Estimated by a model fitted to DFT

ML-r²SCAN+rVV10 run on TiNiSn(100) [F-43m] covered by CsAu(100) [Pm-3m] finished: work of separation = 1.28 J/m²